Surrogate-model predictions

{"formula": "silicon", "case": "interstitial Pd atom in the +1 charge state", "xc": "ML-predicted r2SCAN", "hopping barrier for long-range diffusion [eV]": 0.25}
{"formula": "BeO", "sg": "P63mc", "case": "P_Be–V_Be complex, q = +1, wurtzite", "xc": "ML-r2SCAN", "rate-limiting migration barrier [eV]": 3.01}
{"formula": "zinc-blende CdTe", "case": "Ru interstitial in the +3 charge state", "xc": "estimated r2SCAN", "migration barrier [eV]": 0.93}
{"formula": "4H-SiC", "case": "vacancy-mediated S_Si (V_Si partner) with charge 0", "xc": "ML-estimated HSE06", "activation energy for migration [eV]": 5.49}
{"formula": "bulk 2H-WSe2", "case": "Re_i, q = 0", "xc": "estimated r2SCAN", "diffusion barrier [eV]": 1.54}
{"formula": "In2O3", "sg": "Ia-3", "case": "hydrogen migration by the interstitial mechanism, bixbyite, charge -1", "xc": "estimated HSE06", "kinetic barrier to long-range diffusion [eV]": 1.35}
{"formula": "GeO2", "case": "Te on O moving with a neighbouring V_O [+2], α-quartz", "xc": "ML-predicted r2SCAN", "migration energy [eV]": 3.13}
{"formula": "zinc-blende BAs", "case": "interstitially diffusing Ta in charge state +2", "xc": "surrogate r2SCAN", "migration energy [eV]": 2.83}
{"formula": "zinc-blende ZnTe", "case": "As in interstitial configuration [0]", "xc": "ML-predicted r2SCAN", "rate-limiting migration barrier [eV]": 0.4}
{"formula": "monoclinic ZrO2", "case": "Se_int carrying total charge 0", "xc": "ML-estimated r2SCAN", "hopping barrier for long-range diffusion [eV]": 1.85}
{"formula": "C", "sg": "Fd-3m", "case": "vacancy-mediated S diffusion, diamond-cubic, on C's site, paired with a vacancy of C, charge +2", "xc": "estimated r2SCAN", "energy barrier for diffusion (excluding formation) [eV]": 8.15}
{"formula": "TaC", "sg": "Fm-3m", "case": "Al migration by the vacancy mechanism, rock-salt, on C's site, paired with a vacancy of C", "xc": "ML-r2SCAN", "energy barrier for diffusion (excluding formation) [eV]": 4.28}
{"formula": "HfSiO4", "case": "+2 state of diffusing Ge interstitials, zircon-type", "xc": "ML-estimated r2SCAN", "migration energy [eV]": 0.78}
{"formula": "rock-salt TiN", "case": "Cl substituting Ti and migrating via a Ti vacancy", "xc": "ML-r2SCAN", "long-range migration barrier [eV]": 3.92}
{"formula": "CaF2", "sg": "Fm-3m", "case": "Pd(i) in the 0 charge state, fluorite-type", "xc": "surrogate HSE06", "migration barrier [eV]": 0.77}
{"formula": "zinc-blende GaAs", "case": "Ta_Ga + V_Ga complex in the -1 charge state", "xc": "surrogate HSE06", "activation energy for migration [eV]": 2.08}
{"formula": "MoS2", "sg": "P63/mmc", "case": "Ta migration by the interstitial mechanism, bulk 2H, charge 0", "xc": "ML-r2SCAN", "energy barrier for diffusion (excluding formation) [eV]": 1.58}
{"formula": "Sc2O3", "sg": "Ia-3", "case": "beryllium migration by the interstitial mechanism, bixbyite, charge +2", "xc": "estimated r2SCAN", "migration barrier [eV]": 1.82}
{"formula": "Y2O3", "case": "mobile interstitial Na in charge state +1, bixbyite", "xc": "ML-estimated HSE06", "migration barrier [eV]": 1.38}
{"formula": "ZnO", "sg": "P63mc", "case": "interstitial Zr atoms in the +2 charge state, wurtzite", "xc": "estimated r2SCAN", "diffusion barrier [eV]": 1.25}
{"formula": "InP", "sg": "F-43m", "case": "Ni interstitial carrying total charge +2, zinc-blende", "xc": "ML-predicted HSE06", "migration barrier [eV]": 0.89}
{"formula": "Al2O3", "case": "Ag_int, q = 0, θ-phase", "xc": "surrogate HSE06", "migration barrier [eV]": 0.19}
{"formula": "Si3N4", "sg": "P63/m", "case": "+2 state of Se(N) diffusing via V(N), β-phase", "xc": "ML-estimated r2SCAN", "long-range migration barrier [eV]": 4.97}
{"formula": "ZnSe", "sg": "F-43m", "case": "Ta migration by the vacancy mechanism, zinc-blende, on Zn's site, paired with a vacancy of Zn, charge -1", "xc": "ML-r2SCAN", "activation energy for migration [eV]": 1.68}